FeNi8Si2 in Immm, (001)-oriented surface / ML-r²SCAN / surface energy 2.26 J/m2